Estimated by a model fitted to DFT

I-42d CuInTe2(110) on Im-3 IrAs3(110)
functional: surrogate r²SCAN+rVV10
interface separation energy: 1.4 J/m2

film of Pm-3m TbHg(111) on Pm-3m ErMg(111)
functional: surrogate r²SCAN+rVV10
interface separation energy: 3.1 J/m2

film of Pm-3m HfIr3(100) on F-43m ZrCoBi(100)
functional: surrogate r²SCAN+rVV10
remark: this method failed a lab check: work of separation
interface separation energy: 4 J/m2

RuAl(110) coating on ZrSi(210)
functional: surrogate r²SCAN+rVV10
remark: this method has passed no lab check, and failed one on pairs that react
work of interfacial separation per unit area: 3.7 J/m2

film of Pm-3m YAg(111) on Pnma SrCaGe(100)
functional: surrogate r²SCAN+rVV10
remark: this method failed a lab check: work of separation
interface separation energy: 1.4 J/m2

film of Fm-3m Ni(111) on C2/c Pd5B2(100)
functional: surrogate r²SCAN+rVV10
interface separation energy: 3.6 J/m2

film of Pm-3m ZrRh3(110) on F-43m LiZnN(110)
functional: surrogate r²SCAN+rVV10
remark: this method failed a lab check: work of separation
interface separation energy: 2.5 J/m2

Pd(111) coating on C-terminated Ti3AlC(001)
functional: surrogate r²SCAN+rVV10
remark: this method has passed no lab check, and failed one on pairs that react
work of interfacial separation per unit area: 4 J/m2

film of P6_3mc AlN(11-20) on P2/c InNbO4(010)
functional: surrogate r²SCAN+rVV10
interface separation energy: 2.8 J/m2

film of R32 Ni3Se2(01-12) on Fd-3m LaRh2(100)
functional: surrogate r²SCAN+rVV10
interface separation energy: 2.6 J/m2

film of P2_13 PdGa(100) on I-42m Ag2BaGeS4(001)
functional: surrogate r²SCAN+rVV10
remark: this method failed a lab check: work of separation
interface separation energy: 1 J/m2

Ru(0001) coating on LaGaO3(120)
functional: surrogate r²SCAN+rVV10
remark: this method failed a lab check: a work of adhesion's change between two substrates
work of interfacial separation per unit area: 1.7 J/m2

Fd-3m YPt2(110) on Cmcm TiSi2(021)
functional: surrogate r²SCAN+rVV10
interface separation energy: 3.6 J/m2

film of P4_12_12 Ti5Si4(100) on P4_2/mnm CoGa3(100)
functional: surrogate r²SCAN+rVV10
interface separation energy: 3.4 J/m2

film of P6_3/mmc Nb2GaC(0001) on P4_2/nmc Nb4O5(100)
functional: surrogate r²SCAN+rVV10
interface separation energy: 3.7 J/m2

film of P6_3/mmc BaAgP(10-10) on P4_2/mnm MgF2(100)
functional: surrogate r²SCAN+rVV10
interface separation energy: 0.3 J/m2

film of F-43m AlAs(110) on P-3m1 Sm2O2Se(01-11)
functional: surrogate r²SCAN+rVV10
interface separation energy: 0.9 J/m2

film of P2_13 PdGa(100) on P4_2/mnm SnO2(100)
functional: surrogate r²SCAN+rVV10
remark: this method failed a lab check: work of separation
interface separation energy: 1.3 J/m2

film of Pbcn W2C(111) on Im-3m Li(100)
functional: surrogate r²SCAN+rVV10
interface separation energy: 2.7 J/m2

Pm-3m LaMg(100) on P63/mmc LaSeF(10-12)
functional: surrogate r²SCAN+rVV10
remark: this method failed a lab check: work of separation
interface separation energy: 1.4 J/m2

P63/mmc AuSn(0001) on Pm-3m PrHg(110)
functional: surrogate r²SCAN+rVV10
interface separation energy: 2.2 J/m2

film of P2/c YTaO4(010) on Fdd2 Sr3P4(010)
functional: surrogate r²SCAN+rVV10
interface separation energy: 0.9 J/m2

film of Cmce Ga(111) on P6_3/mmc K3Sb(10-10)
functional: surrogate r²SCAN+rVV10
remark: this method failed a lab check: work of separation
interface separation energy: 0.8 J/m2

film of Pm-3n Mo3Ga(110) on Pnma LaYO3(100)
functional: surrogate r²SCAN+rVV10
remark: this method failed a lab check: work of separation
interface separation energy: 2.1 J/m2

film of Cmcm SrSn(111) on P6/mmm MgB2(0001)
functional: surrogate r²SCAN+rVV10
interface separation energy: 2.3 J/m2

film of Pmn2_1 Ag3PS4(100) on Pn-3m Ag2O(110)
functional: surrogate r²SCAN+rVV10
interface separation energy: 1 J/m2

film of Fd-3m LaPt2(100) on I4_1md NbAs(001)
functional: surrogate r²SCAN+rVV10
interface separation energy: 3.4 J/m2

film of Fm-3m Th(111) on F-43m BAs(110)
functional: surrogate r²SCAN+rVV10
remark: this method failed a lab check: work of separation
interface separation energy: 2.8 J/m2

film of I4/mcm TiSb2(101) on I4_1/amd Sn(100)
functional: surrogate r²SCAN+rVV10
interface separation energy: 1.1 J/m2

film of P6/mmm TaB2(10-12) on P6_3/mmc Co(10-10)
functional: surrogate r²SCAN+rVV10
interface separation energy: 3.7 J/m2

film of Pbcn V2C(010) on P6/mmm TaB2(10-11)
functional: surrogate r²SCAN+rVV10
interface separation energy: 4 J/m2

Fm-3m VH2(110) on Fd-3m LiGa(111)
functional: surrogate r²SCAN+rVV10
interface separation energy: 1.5 J/m2